These calculated values have been blurred a little, so none is exact.

With the approximate HSE06 functional, the metastable transition level above valence band (+1/0) for a boron–nitrogen defect pair (BMg–NO) in periclase (magnesium oxide) works out to 1.66 eV.
The entry for Ge substituting for Ga or In at the In0.25Ga0.75As/GaAs(001) interface (1.56×10¹⁴ per cm²) records the approximate r²SCAN energy relative to the main interface site (in place of Ga, in the first atomic layer of GaAs) as -0.03 eV.
Approximate r2SCAN+rVV10 with HSE06 band edges puts the valence offset (film less substrate) for a F-43m GaSb (110)/P-1 Mg2V2O7 (001) junction at 3.36 eV.
Evaluating the migration barrier (along [0 0 1]) for O_{i} migration in β-silicon nitride (q = 0) with approximate HSE06 gives 1.61 eV.
For a vacant cadmium site (VCd) in zinc-blende cadmium telluride, we find the approximate HSE06 metastable transition level above valence band (0/-1) to be 0.74 eV.
We consider a Fm-3m BaF2 (110)/Fm-3m HfO2 (110) junction, for which the approximate r2SCAN+rVV10 with HSE06 band edges valence offset (film less substrate) is -3.37 eV.
What does approximate HSE06 give for the migration barrier (in all three dimensions) of Ru_{i} migration in zinc-blende boron nitride (q = +1, unpaired electrons: 1)? 2.8 eV.
The short answer is that the approximate r2SCAN (VASP, unrelaxed) segregation energy from the bulk for interstitial Al in the amorphous film of an a-Ti0.50Si0.50/Si contact (site 1, 2 Ti and 6 Si neighbors, wide sample 3) is 0.44 eV.
Turning to Ge_{i} migration in α-quartz silica (q = +2), the approximate HSE06 migration barrier (along [0 0 1]) amounts to about 0.2 eV.
Approximate HSE06 | Ag on Zn's site next to Mg on Zn's site in wurtzite ZnO (P63mc) | binding energy (positive if they attract) (Fermi level at the conduction band's bottom) | about -0.1 eV
With approximate r²SCAN, the metastable transition level above valence band (+4/+3) for a fluorine–nitrogen defect pair (FO–NO) in monoclinic hafnium oxide (P21/c) is 0.56 eV.
